Machine-learning estimates, not calculations

At the estimated HSE06 level, a Fe_In substitution beside Be at an In site in bixbyite In2O3 [Ia-3] (remark: shallow levels aren't counted) shows a E_C − ε(+2/+1) of 2.23 eV. According to surrogate HSE06, Cl on Si's site next to N on C's site in 4H-SiC has a fixed-charge binding energy for Cl_Si(0) + N_C(+1) → Cl_Si–N_C(+1) of 1.29 eV. According to surrogate HSE06, the nearest-neighbour pair of F substituting for N and interstitial Be in hexagonal GaN has an energy gain upon F_N(+2) + Be_i(+2) → F_N–Be_i(+4) of -1.8 eV. According to ML-estimated HSE06, one Si atom in place of a host Ge atom adjacent to a single Mn interstitial in germanium (remark: shallow levels aren't counted) has a depth of the +2/+1 level below the CBM of 0.58 eV. At the surrogate HSE06 level, one N atom in an interstitial position as a nearest neighbour of Li on the Al sublattice in rhombohedral LaAlO3 shows a binding energy of the complex formed via Li_Al(-2) + N_i(0) → Li_Al–N_i(-2) of 0.43 eV. According to surrogate hybrid DFT (HSE06), the complex formed by an interstitial vanadium atom and an interstitial fluorine atom in Si-I (remark: shallow levels aren't counted) has an E(0/+1) - E_VBM of 0.67 eV. At the surrogate DFT-HSE06 level, a complex of Zr replacing Ge and a vanadium interstitial defect in α-quartz germania [No. 152] shows a complex binding energy (Fermi energy at mid-gap, energy released on pairing) of 0.3 eV. According to surrogate HSE06, Mn at an interstitial site as a nearest neighbour of B at a site normally held by C in diamond (remark: shallow levels aren't counted) has a +1/0 ionization level above the VBM of 3.14 eV. At the surrogate HSE06 level, a single Cl interstitial and substitutional C on the N site side by side in wurtzite AlN [P63mc] shows a reaction energy gain for C_N(-1) + Cl_i(+1) → C_N–Cl_i(0) of 1.87 eV. According to estimated HSE06, the P_S substitutional defect with a single Mn interstitial as its nearest neighbour in 2H-MoS2 has a neutral-state association energy of 2.08 eV. At the ML-estimated r2SCAN level, Nb on interstitial sites [+2] in ZrO2 (monoclinic) shows a diffusion barrier of 2.57 eV. According to estimated HSE06, Li on Ca's site next to Sn on Ca's site in fluorite CaF2 has an energy released by the reaction Li_Ca(-1) + Sn_Ca(0) → Li_Ca–Sn_Ca(-1) of 0.24 eV. According to ML-HSE06, the B_Be-S_O complex in wurtzite BeO [P63mc] (remark: shallow levels aren't counted) has a transition level for -3/-4 relative to the VBM of 8.97 eV. At the surrogate HSE06 level, mobile interstitial Ta with charge +5 in CdTe [F-43m] (zinc-blende) shows a rate-limiting migration barrier of 1.66 eV. According to estimated HSE06, one Na atom in place of a host B atom with a vacancy on the B sublattice as its nearest neighbour in bulk hexagonal BN has a binding energy for E_F pinned at the conduction band's bottom of -1.09 eV. According to ML-estimated HSE06, Cd on the Ga sublattice in the first coordination shell of a single Ta atom replacing Ga in zinc-blende GaP has a complex binding energy, Cd_Ga(-1) + Ta_Ga(0) → Cd_Ga–Ta_Ga(-1) of 0.12 eV. At the ML-predicted HSE06 level, a Nb_Hf substitution paired with a Be interstitial in m-HfO2 (remark: shallow levels aren't counted) shows a (+2/+1) level measured from the valence band maximum of 3.62 eV. According to ML-HSE06, the Cu_i-Fe_i complex in In0.5Ga0.5As, with In and Ga in alternate (001) planes (the real alloy is mostly random) has a pair binding energy at total charge +2 of -0.1 eV. According to estimated HSE06, Ge in place of one Ga atom beside Cu replacing a Ga atom in zinc-blende GaAs has a binding energy for Cu_Ga(-1) + Ge_Ga(+1) → Cu_Ga–Ge_Ga(0) of 0.35 eV. At the ML-predicted HSE06 level, Ba on Zn's site next to interstitial Li in wurtzite ZnO [P63mc] shows a binding energy of the neutral pair of 0.14 eV. At the ML-HSE06 level, As on the O sublattice next to Se occupying one O site in rock-salt MgO (remark: shallow levels aren't counted) shows a transition level above valence band (+2/+1) of 1.53 eV. At the ML-HSE06 level, Al at a site normally held by Zr paired with W occupying one Zr site at nearest-neighbour distance in HfZrO4 [Pc] (an ordered alloy) shows a binding energy when E_F lies at the host's own trapped hole's level of 0.17 eV. According to ML-HSE06, a C atom occupying an Al site paired with In replacing an Al atom in θ-Al2O3 [C2/m] has an equilibrium binding energy at the conduction band's bottom of 1.07 eV. According to ML-HSE06, the In_P substitutional defect immediately neighbouring Mg occupying one In site in zinc-blende InP [F-43m] has a binding energy (positive if they attract) (between neutral defects) of 1.3 eV.